About these data: all values are estimated by a machine-learned model of the named method and are neither calculated nor measured. Some random noise has been added.

At the ML-estimated HSE level, the pairing energy for neutral pair from neutral constituents (positive means attraction) for Br on Si's site next to interstitial Ni in diamond cubic Si (Fd-3m) is about 1.56 eV.
The short answer is that the ML-estimated r²SCAN dopant segregation energy (positive if the dopant prefers the semiconductor interior to every interface site) for an interstitial copper atom where amorphous Ga2O3 meets Si(001) (remark: an idealized interface; a learned potential made the glass) is -0.7 eV.
The ML-estimated r²SCAN functional places the segregation energy for gallium at a site normally held by Si at the junction of Ni3Sn4 (relaxed from COD 2106093) and Si(111) (remark: an idealized interface) at about -0.7 eV.
Result for an interstitial molybdenum atom at the interface of Cu (fcc) on Si(001) (remark: an idealized interface), ML-estimated r²SCAN level, interface segregation energy (lowest-energy interface site minus semiconductor bulk site): -0.7 eV.
Result for the Mn–B complex (MnSi–BGe) in zinc blende SiGe (compositionally ordered alloy), ML-estimated HSE level, association energy (neutral pair from neutral constituents, isolated defects minus complex): about 0.6 eV.
Question: For the ScSn2/Si(110) interface with substitutional indium on the Si site (remark: an idealized interface), what is the interfacial dopant segregation energy in ML-estimated r²SCAN? Answer: -1.7 eV.
The ML-estimated r²SCAN prediction for the interfacial work of separation (both surfaces relaxed, impurity retained by the one that binds it more strongly) of the Pt(111)/Ti-terminated 211 MAX-type Ti2AlC(0001) interface after the addition of a sheet density of 3.5e14 boron atoms per cm² (remark: not checked against measurements) is about 5.3 J/m².
This section concerns a pair made of the O self-interstitial and O-site Bi (O_i–Bi_O) in cubic Sc2O3, whose Eb for neutral defects (positive means attraction) in ML-estimated HSE is 3.6 eV.
